Approximate values from a learned model.

## Y13SiSn3S13 (I-4m2)
ML-r²SCAN results
mass per unit volume: 4.64 g/cc

## Pt8Mg (I4/mmm)
ML-r²SCAN results
mass per unit volume: 19.1 g/cc

## In2TiSe2 (I4/mmm)
ML-r²SCAN+rVV10 results
mass per unit volume: 5.88 g/cc

## Ge2KS2SbTe3 (C2/c)
ML-HSE06+D3 results
mass per unit volume: 4.66 g/cc

## C4NbTa2Y3 (Cmmm)
ML-r²SCAN+rVV10 results
mass per unit volume: 7.96 g/cc

## Cr4B3S (P63/mmc)
ML-r²SCAN results
mass per unit volume: 5.68 g/cc

## Br(N3)Cl (P21/m)
ML-HSE results
mass per unit volume: 2.44 g/cc

## AlLa8Ru2 (Cm)
ML-r²SCAN results
mass per unit volume: 6.55 g/cc

## Ba3MoO5 (P-62m)
ML-r²SCAN results
mass per unit volume: 6.19 g/cc

## Cl6CuGeNa (P2_1)
ML-r²SCAN+rVV10 results
mass per unit volume: 2.81 g/cc

## Au2CuHf2IrZn2 (P3m1)
ML-r²SCAN results
mass per unit volume: 14.1 g/cc

## O4PbRa2 (Pmn2_1)
ML-r²SCAN results
mass per unit volume: 8.81 g/cc

## C7H14BrNO (P-1)
ML-r²SCAN+rVV10 results
mass per unit volume: 1.63 g/cc

## Cu4Al (P213)
ML-r²SCAN results
mass per unit volume: 7.68 g/cc

## Cu2HfY2 (Immm)
ML-r²SCAN results
mass per unit volume: 7.56 g/cc

## BaPb5Cu2Te7 (P1)
ML-r²SCAN results
mass per unit volume: 7.24 g/cc

## F2Mg5Mo6S10 (C2/c)
ML-r²SCAN+U results
mass per unit volume: 4.51 g/cc

## Ag2NbSr2 (C2/m)
ML-r²SCAN results
mass per unit volume: 5.58 g/cc

## HoMo6O4S4 (R-3)
ML-r²SCAN results
mass per unit volume: 6.83 g/cc

## Cr6P8Sc5Te2 (P-4m2)
ML-r²SCAN results
mass per unit volume: 4.63 g/cc

## Mo3PdZn4 (Pmmm)
ML-r²SCAN results
mass per unit volume: 9.5 g/cc

## Ba2MnSi2O7Br (P4bm)
ML-HSE results
mass per unit volume: 4.60 g/cc

## Cl6HITc (P1)
ML-r²SCAN+rVV10 results
mass per unit volume: 2.98 g/cc

## CsLaNb2O7 (Cm)
ML-r²SCAN results
mass per unit volume: 5.48 g/cc